Estimates, from a fitted model

ML-estimated volume per atom [Å³/atom]
EuFe2Sb2: 21.9
C12K13Fe2NO6Se2: 21.1
Al3Mo5: 15.02
K1.96Tl0.04TiCu2S4: 21.9
Cu3H7Br3O14: 11.37
CrNa3BrO4: 16.79
Zn7P6H4O24: 11.70
MnCuPb3O6: 14.13
FeI3: 35.6
Rb1.66Fe2.13Ti5.87O16: 12.78
EuMgRh: 22.5
Ag3LaGe2O7: 14.60
PrSrCuIrO6: 12.57
TlAs: 28.5
Sr2NiSO6 (P-1): 12.29
NaB6H2OF6: 11.41